Estimates from a network trained on simulations for possibly hypothetical materials (not calculations).

When amorphous Al45Hf36Y19 oxynitride with 50% N is calculated with ML-r²SCAN+rVV10 (remark: a learned potential made the glass), the Young's modulus is 152 GPa.
When Hf₀.₅₆Ti₀.₄₄O₁.₄₅N₀.₃₆ glass is calculated with ML-r²SCAN+rVV10 (remark: a learned potential made the glass), the Young's modulus is 152 GPa.
We ran ML-r²SCAN+rVV10 on Si₀.₅₄B₀.₂H₀.₂₆ glass (2.346 g/cc) (remark: a learned potential made the glass) and found that its Young's modulus is 120 GPa.
We ran ML-r²SCAN+rVV10 on Si₀.₅₁B₀.₄₉ glass (1.956 g/cc) (remark: a learned potential made the glass) and found that its Young's modulus is 108 GPa.
We ran ML-r²SCAN+rVV10 on amorphous Na79Zr21 oxide (remark: a learned potential made the glass) and found that its Young's modulus is 48 GPa.
We ran ML-r²SCAN+rVV10 on Se₅₂B₂₈Si₂₀ glass (remark: a learned potential made the glass) and found that its Young's modulus is 25 GPa.
When SiO₂-ZnO-La₂O₃ glass (25.8 mol% ZnO and 7.5 mol% La₂O₃, balance SiO₂) is calculated with ML-r²SCAN+rVV10 (remark: a learned potential made the glass), the Young's modulus is 70 GPa.
We ran ML-r²SCAN+rVV10 on amorphous Hf72Ta20Zr8 oxide (remark: a learned potential made the glass) and found that its Young's modulus is 140 GPa.
We ran ML-r²SCAN on glassy Fe₄₈Nb₃₁B₂₁ (remark: a learned potential made the glass; the modulus is about 15% above a fully relaxed glass's) and found that its Young's modulus is 164 GPa.
When Sn₅₇Te₃₀Al₁₃ glass is calculated with ML-r²SCAN+rVV10 (remark: a learned potential made the glass), the Young's modulus is 38 GPa.
When amorphous C56H30Si14 at 2.470 g/cm³ is calculated with ML-r²SCAN+rVV10 (remark: a learned potential made the glass), the Young's modulus is 227 GPa.
We ran ML-r²SCAN+rVV10 on Se₅₉Te₃₇P₄ glass (remark: a learned potential made the glass) and found that its Young's modulus is 15 GPa.